ML-r²SCAN+rVV10 predicts that orthorhombic C1 Sr2 (101) (space group Pnma) has a surface energy γ of 0.48 J/m2.